Surrogate-model predictions

- wurtzite GaN, interstitial Ga next to interstitial Ga: surrogate HSE06 pair binding energy (Ga_i(+1) + Ga_i(+1) → Ga_i–Ga_i(+2)) 0.58 eV
- polar orthorhombic HfO2, nearest-neighbour configuration of the Hf interstitial and K on the Hf sublattice: ML-HSE06 binding energy (positive if they attract) (Fermi level at the host's own trapped hole's level) -0.06 eV